Rough figures, taken from calculations and perturbed at random.

We report the approximate hybrid DFT (HSE06) metastable transition level (+4/+3) below E_c for the N-Ti pair (NO–TiHf) in ferroelectric orthorhombic HfO2 as 5.08 eV.
The approximate hybrid DFT (HSE06) value of the metastable triple acceptor level (−2/−3) below E_c for the Mg-P pair (MgSi–PSi) in beta-Si3N4 is about 2.1 eV.
Evaluating the metastable transition level (+6/+5) below E_c for C on O's site next to a vacancy of O in HfO2 (Pca21) (remark: the host may rearrange around C_O–v_O(+6); C_O–v_O(+6) may not be converged) with approximate hybrid DFT (HSE06) gives about 3.1 eV.
Approximate hybrid DFT (HSE06) | the O self-interstitial (O_i) in beta-Ga2O3 (C2/m, No. 12) | metastable double acceptor level (−1/−2) below E_c | 1.26 eV
For the H-H pair (H_i–H_i) in AlN, approximate hybrid DFT (HSE06) gives the metastable double donor level (+2/+1) below E_c as about 1.34 eV.
The metastable double acceptor level (−1/−2) below E_c for the N-Y pair (NO–YZr) in ordered Hf0.5Zr0.5O2 (Pc, No. 7, ordered mixed crystal), according to approximate hybrid DFT (HSE06), is 3.59 eV.
We report the approximate hybrid DFT (HSE06) metastable double acceptor level (−1/−2) below E_c for the C-O pair (C_Si–O_i) in beta-Si3N4 (P6_3/m, No. 176) (remark: C_Si–O_i can rearrange into a lower defect) as 3.53 eV.
The approximate hybrid DFT (HSE06) result for the metastable double donor level (+2/+1) below E_c of Hf on Zr's site next to N on O's site in monoclinic ZrO2 (P21/c) is about 3.4 eV.
